Approximate values from a learned model for possibly hypothetical materials (not simulated directly):

We ran ML-r²SCAN on MgAlSnH (P3m1) and found that its E_coh is 2.81 eV/atom.

When Cs3Ce2NpSn5Te4S7 (I4/mmm) is calculated with ML-r2SCAN+rVV10, the E_coh is 4.20 eV/atom.

We ran ML-r²SCAN on CsSO3Cl (P21/c, No. 14) and found that its E_coh is 3.82 eV/atom.

We ran ML-r²SCAN on Hf2ScCu2Zn5 (P4/mbm, No. 127) and found that its E_coh is 3.43 eV/atom.

When zinc silicon phosphide (P-4m2, No. 115) is calculated with ML-r2SCAN+rVV10, the E_coh is 3.75 eV/atom.

We ran ML-r2SCAN+rVV10 on HgFeS2 (P-4m2) and found that its E_coh is 3.28 eV/atom.

When Mo2TaIn (I4/mmm, No. 139) is calculated with ML-r²SCAN, the E_coh is 5.35 eV/atom.

When NbRh5Zn4 (P4/mmm) is calculated with ML-r²SCAN, the E_coh is 4.44 eV/atom.